Surrogate-model predictions

We ran surrogate r2SCAN+rVV10 on trigonal CaMg2As2(0001) covered by hexagonal NiSb(10-10) (remark: this method failed a lab check: work of separation) and found that its ideal work of separation (W_sep) is 0.85 J m⁻².
When rhombohedral KErS2(10-14) covered by rhombohedral SrCN2(01-12) is calculated with surrogate r2SCAN+rVV10, the ideal work of separation (W_sep) is 0.7 J m⁻².
When Fm-3m NiSi2(111) on I41/amd YSi2(001) is calculated with surrogate r2SCAN+rVV10, the ideal work of separation (W_sep) is 1.65 J m⁻².
When Pb(111) on V2C(111) (ζ-Fe2N structure) is calculated with surrogate r2SCAN+rVV10 (remark: this method has passed no lab check, and failed one on pairs that react), the separation work is 2.05 J m⁻².